Within ML-HSE06 + spin-orbit coupling, the interface of In0.125Al0.8125Ga0.0625As with Al0.25Ga0.75As0.75Sb0.25 on GaAs(001) (remark: this method failed a lab check) is found to have a band offset VBM(first layer) − VBM(second layer) of -0.68 eV. Ge0.96875Sn0.03125/Si on Ge(110) was studied in ML-HSE06 + spin-orbit coupling (remark: this method failed a lab check), where its band offset VBM(first layer) − VBM(second layer) equals 0.65 eV. the interface of AlSb with Al0.625In0.375Sb on InAs(001) was studied in ML-HSE06 + spin-orbit coupling (remark: this method failed a lab check), where its band offset VBM(first layer) − VBM(second layer) equals -0.28 eV. Within ML-HSE06 + spin-orbit coupling, the interface of GaP with In0.75Al0.25As0.1875P0.8125 on InP(001) (remark: this method failed a lab check) is found to have a band offset VBM(first layer) − VBM(second layer) of 0.40 eV. the interface of GaSb0.375As0.625 with Mg0.6875Zn0.3125Se on Si0.75Ge0.25(001) was studied in ML-HSE06 + spin-orbit coupling (remark: this method failed a lab check), where its band offset VBM(first layer) − VBM(second layer) equals 2.02 eV. Zn0.125Mg0.875S0.3125Se0.6875/GaAs0.0625Sb0.9375 on InP(001) was studied in ML-HSE06 + spin-orbit coupling (remark: this method failed a lab check), where its band offset VBM(first layer) − VBM(second layer) equals -2.48 eV. the interface of GaSb0.5625As0.4375 with AlSb on GaSb(110) was studied in ML-HSE06 + spin-orbit coupling (remark: this method failed a lab check), where its band offset VBM(first layer) − VBM(second layer) equals 0.28 eV. the interface of Ga0.6875In0.3125Sb with Al0.75In0.25As on InP(001) was studied in ML-HSE06 + spin-orbit coupling (remark: this method failed a lab check), where its band offset VBM(first layer) − VBM(second layer) equals 1.31 eV.